A fitted model's guesses

* MnMoIrRu (I-4, no. 82): ML-DFT-r2SCAN plasmonic quality −ε1/ε2 at 633 nm 0.03
* Hf3Ti4MnAs5 (Immm, no. 71): ML-DFT-r2SCAN plasmonic quality −ε1/ε2 at 633 nm 0.03